Predictions of a model fitted to DFT for known or invented materials (not first-principles results).

Calculations on Fr3Tl3Au6S4O2 [P-3m1, trigonal] with ML-r2SCAN+rVV10, quasi-harmonic to first order yield a mean linear thermal expansion at 300 K by r2SCAN of 21.0 10⁻⁶/K.